Approximate values: calculated results with some random noise added.

This section concerns the Al0.0625Ga0.9375P0.875Sb0.125/AlAs interface, coherently strained to (001)-oriented Al0.3125Ga0.6875As, whose conduction band offset Ec(AlAs) − Ec(Al0.0625Ga0.9375P0.875Sb0.125) in approximate HSE06 + SOC is about -0.2 eV.
What does approximate HSE06 + SOC give for the conduction band offset Ec(GaAs) − Ec(In0.0625Ga0.9375As0.875P0.125) of the In0.0625Ga0.9375As0.875P0.125/GaAs interface, coherently strained to (001)-oriented GaAs? -0.04 eV.
The value we adopt for the approximate HSE06 + SOC conduction band offset Ec(Al0.8125Ga0.1875As0.3125Sb0.6875) − Ec(In0.5625Al0.4375As0.875Sb0.125) of In0.5625Al0.4375As0.875Sb0.125/Al0.8125Ga0.1875As0.3125Sb0.6875 on GaSb(001) is 0.71 eV.
Entry for the ZnTe/AlAsSb (81.25% Sb) interface, coherently strained to (110)-oriented GaSb (remark: this method failed a lab check: barrier for electrons): approximate HSE06 + SOC conduction band offset Ec(AlAs0.1875Sb0.8125) − Ec(ZnTe) = -0.09 eV.
The value we adopt for the approximate HSE06 + SOC conduction band offset Ec(InP) − Ec(In0.5625Al0.4375As0.875P0.125) of In0.5625Al0.4375As0.875P0.125/InP on InP(110) is about -0.18 eV.
The entry for the SiGe (56.25% Ge)/SiGe (37.5% Ge) interface, coherently strained to (001)-oriented Si records the approximate HSE06 + SOC conduction band offset Ec(Si0.625Ge0.375) − Ec(Si0.4375Ge0.5625) as 0.10 eV.
The conduction band offset Ec(Ge) − Ec(Si0.875Sn0.125) that approximate HSE06 + SOC assigns to the SiSn (12.5% Sn)/Ge interface, coherently strained to (001)-oriented Ge is about 0.4 eV.
This section concerns the InGaP (75% In)/Al0.4375Ga0.5625As0.8125P0.1875 interface, coherently strained to (001)-oriented GaAs, whose conduction band offset Ec(Al0.4375Ga0.5625As0.8125P0.1875) − Ec(In0.75Ga0.25P) in approximate HSE06 + SOC is about 0.43 eV.
